According to ML-r²SCAN+U, Rb$_2$Pu$_3$O$_8$(SeO$_3$)$_2$ (P-1) (remark: without LO-TO splitting) has a top optical phonon of 905 cm⁻¹. At the ML-r²SCAN+rVV10 level, KPbBiCl$_6$ (P-31c) shows an estimated band gap of 4.05 eV.